Neural-network predictions (not calculations):

* TmHo3Al8 in R3m: ML-DFT-r2SCAN bulk resistivity at room temperature 30.9 uOhm cm
* LuV$_{4}$B$_{6}$ in #125: ML-DFT-r2SCAN bulk resistivity at room temperature 28.3 uOhm cm
* AlSn$_{2}$BiSb$_{4}$As$_{2}$ in #156: ML-PBEsol + spin-orbit coupling bulk resistivity at room temperature 60 uOhm cm
* ScPt$_{2}$In$_{2}$ in #150: ML-DFT-r2SCAN bulk resistivity at room temperature 27.8 uOhm cm
* MnTi2Se6 in C2/m: ML-PBEsol + spin-orbit coupling bulk resistivity at room temperature 98 uOhm cm
* Co7Pd in Im-3m: ML-DFT-PBEsol bulk resistivity at room temperature 3.20 uOhm cm
* W3Mg in Pmmn: ML-PBEsol + spin-orbit coupling bulk resistivity at room temperature 23.2 uOhm cm
* Zr$_{3}$Fe$_{2}$Co$_{7}$Rh$_{3}$ in #167: ML-DFT-r2SCAN bulk resistivity at room temperature 56 uOhm cm
* Y2PaZn2 in C2/c: ML-DFT-r2SCAN bulk resistivity at room temperature 159 uOhm cm
* LaVN$_{2}$ in #18: ML-DFT-PBEsol bulk resistivity at room temperature 109 uOhm cm
* Y$_{2}$SiTe in #63: ML-DFT-r2SCAN bulk resistivity at room temperature 45.6 uOhm cm
* PrTc$_{2}$Si$_{2}$ in #139: ML-DFT-r2SCAN bulk resistivity at room temperature 30.8 uOhm cm
* In$_{4}$W$_{6}$N$_{9}$ in #187: ML-DFT-r2SCAN bulk resistivity at room temperature 27.3 uOhm cm
* V$_{3}$SiSe$_{2}$ in #71: ML-DFT-r2SCAN bulk resistivity at room temperature 67 uOhm cm
* LaPd2Cu in P63/mmc: ML-DFT-r2SCAN bulk resistivity at room temperature 17.2 uOhm cm
* InPt2AuB in P4mm: ML-DFT-PBEsol bulk resistivity at room temperature 11.2 uOhm cm
* BaCu9Au4 in R3m: ML-DFT-PBEsol bulk resistivity at room temperature 13.9 uOhm cm
* Rh$_{2}$B in #1: ML-DFT-PBEsol bulk resistivity at room temperature 69 uOhm cm
* ZrMnGe in #129: ML-DFT-PBEsol bulk resistivity at room temperature 82 uOhm cm
* Ta3AuC2 in P63/mmc: ML-DFT-r2SCAN bulk resistivity at room temperature 36.9 uOhm cm
* Ti$_{2}$CS$_{2}$ in #164: ML-PBEsol + spin-orbit coupling bulk resistivity at room temperature 48 uOhm cm
* V4H4C3O2 in I4mm: ML-DFT-r2SCAN bulk resistivity at room temperature 34.7 uOhm cm
* Zr$_{6}$CuSb$_{2}$ in #189: ML-DFT-r2SCAN bulk resistivity at room temperature 50 uOhm cm
* TiBa$_{2}$C$_{3}$ in #71: ML-DFT-r2SCAN bulk resistivity at room temperature 62 uOhm cm